Estimates, from a fitted model

# ML-estimated band gap [electron volts]; ML-estimated bulk modulus B [GPa]; ML-estimated characteristic Debye temperature [kelvins]; ML-estimated heat conductivity [W/(m K)]
Ca$_{2}$ScS$_{4}$, 2.48, 61, 350, 2.1
Gd0.9Sb0.1AlO3, 6.14, 200, 600, 4.7
SrCaGeO$_{4}$, 5.21, 90, 440, 2.8
KN$_{7}$Sb$_{4}$, 2.07, 51, 280, 5.5
LiDyI$_{4}$O$_{12}$, 4.31, 37, 250, 1.0
NH$_{5}$S$_{0.9}$Te$_{0.1}$, 4.33, 11, 290, 2.0
Sn$_{0.04}$TePb$_{0.96}$, 0.26, 41, 170, 1.8
NaNb$_{0.79}$Ta$_{0.21}$O$_{3}$, 3.46, 120, 470, 1.9
CaNi$_{2}$GaO$_{4}$F, 3.49, 140, 490, 4.1
Cs2PbGeBr6 (Pm-3m), 1.94, 19, 140, 0.42
SrSbTe$_{3}$, 0.52, 33, 170, 0.9
Dy$_{2}$S$_{3}$O$_{12}$, 7.06, 51, 340, 2.7
Rb$_{6}$Ta$_{3.76}$Nb$_{0.24}$S$_{25}$, 2.02, 18, 180, 0.9
As$_{2}$Te$_{2.25}$S$_{0.75}$, 0.89, 33, 190, 0.9
Nb$_{0.15}$V$_{0.85}$S$_{4}$, 1.32, 17, 220, 2.7
GeHgS$_{4}$Zn, 2.59, 48, 240, 1.2